Q: What does ML-r2SCAN with HSE06 band edges give for a Ti3Au contact on Ge(001) (remark: this method failed a lab check)?
A: The ΦBn is 0.45 eV.

Task: estimate the ML-r²SCAN result for a-BaTeSe (atomic ratio Ba:Te:Se = 32:6:62) (remark: a learned potential made the glass).
Answer: zero-frequency dielectric constant 16.5